Surrogate-model predictions

Task: estimate the ML-estimated r²SCAN+rVV10 result for orthorhombic Pd$_3$S(111) covered by tetragonal Fe$_2$B(101).
Answer: work of separation 3.04 J/m²

Task: estimate the ML-estimated r²SCAN+rVV10 result for orthorhombic PdF$_4$(110) covered by hexagonal Zr$_3$Al$_3$C$_5$(0001) (remark: this method failed a lab check: work of separation).
Answer: work of separation 7.01 J/m²

Q: What does ML-estimated r²SCAN+rVV10 give for tetragonal CdSnAs$_2$(110) covered by rhombohedral Bi$_2$Te$_2$S(0001)?
A: The work of separation is 0.24 J/m².

Task: estimate the ML-estimated r²SCAN+rVV10 result for P4/mcc TaTe4(110) on Fm-3m KBr(100) (remark: this method failed a lab check: work of separation).
Answer: work of separation 0.17 J/m²

Task: estimate the ML-estimated r²SCAN+rVV10 result for rhombohedral MgPdF$_6$(01-12) covered by orthorhombic ZnSiN$_2$(010).
Answer: work of separation 1.66 J/m²

Q: What does ML-estimated r²SCAN+rVV10 give for orthorhombic Cu$_3$Al(100) covered by cubic LuIr$_2$(111)?
A: The work of separation is 3.93 J/m².

Q: What does ML-estimated r²SCAN+rVV10 give for cubic ThRh$_3$(100) covered by cubic YB$_6$(111)?
A: The work of separation is 3.98 J/m².

Q: What does ML-estimated r²SCAN+rVV10 give for hexagonal Sr(0001) covered by TiSi$_2$(111) [Fddd]?
A: The work of separation is 1.94 J/m².

Task: estimate the ML-estimated r²SCAN+rVV10 result for trigonal MgCl$_2$(0001) covered by cubic FeSi(100).
Answer: work of separation 0.34 J/m²

Task: estimate the ML-estimated r²SCAN+rVV10 result for cubic Fe$_3$Si(111) covered by orthorhombic Nb$_2$B$_3$(010).
Answer: work of separation 5.12 J/m²

Q: What does ML-estimated r²SCAN+rVV10 give for rhombohedral Ga$_2$O$_3$(10-11) covered by rhombohedral Ni$_3$C(01-12) (remark: this method failed a lab check: work of separation)?
A: The work of separation is 2.31 J/m².

Q: What does ML-estimated r²SCAN+rVV10 give for rhombohedral LiRhO$_2$(0001) covered by trigonal SrGeTeO$_6$(11-20)?
A: The work of separation is 1.39 J/m².